Predictions of a model fitted to DFT for real and hypothetical materials (not first-principles results):

Sr3CaPoO6 in R-3c was studied in ML-DFT-r2SCAN, where its estimated least direct gap equals 2.7 eV.